Within ML-r²SCAN+U and HSE06, trigonal SrTcIrO6 (P312, trigonal) is found to have a static dielectric constant κ of 17.9.

monoclinic YCrNbO7 (P2/c, monoclinic) was studied in ML-r²SCAN, where its static dielectric constant κ equals 13.9.

Within ML-r²SCAN, rhombohedral LiPS (R-3c, rhombohedral) is found to have a static dielectric constant κ of 11.5.

hexagonal LuZnHfN3 (P63mc, hexagonal) was studied in ML-r²SCAN and r²SCAN+rVV10, where its static dielectric constant κ equals 29.4.

AcF3 (P63/m) was studied in ML-r²SCAN and r²SCAN+rVV10, where its static dielectric constant κ equals 8.5.

Within ML-r²SCAN+U and HSE06, hexagonal CoAuO2 (P63/mmc, hexagonal) is found to have a static dielectric constant κ of 11.7.

tetragonal Sr2NdCu2NbO8 (I4/mcm, tetragonal) was studied in ML-r²SCAN, where its static dielectric constant κ equals 35.6.

Within ML-r²SCANh, hexagonal CuLaO2 (P63/mmc, hexagonal) is found to have a static dielectric constant κ of 11.8.

KCeSe2 (R-3m) was studied in ML-r²SCAN+rVV10 and HSE06, where its static dielectric constant κ equals 10.6.

Within ML-r²SCAN, Lu2ScGaO6 (P21/c) is found to have a static dielectric constant κ of 21.7.

trigonal HfZnPN (P3m1, trigonal) was studied in ML-r²SCANh, where its static dielectric constant κ equals 33.4.

Within ML-r²SCAN and HSE06, rhombohedral Sr4WO6 (R-3c, rhombohedral) is found to have a static dielectric constant κ of 16.6.

orthorhombic Rb2TiW3O12 (Pnma, orthorhombic) was studied in ML-r²SCAN and HSE06, where its static dielectric constant κ equals 34.7.

monoclinic Na2H4Te2O7 (C2/m, monoclinic) was studied in ML-r²SCAN, where its static dielectric constant κ equals 7.9.

Sc15W16MoN48 (P1) was studied in ML-r²SCAN, where its static dielectric constant κ equals 25.9.

orthorhombic Ca2NiO4 (Pbam, orthorhombic) was studied in ML-r²SCANh, where its static dielectric constant κ equals 13.2.